# Properties predicted by machine learning for materials that may not exist (not simulated directly)

ML-r²SCAN predicts that Ag1 Al2 Cu1 S4 (No. 82) has a hole eff. mass of 2.40 m_e.
ML-HSE predicts that Cu4 O12 Sn2 Ti3 (No. 123) has an optical dielectric constant of 5.14.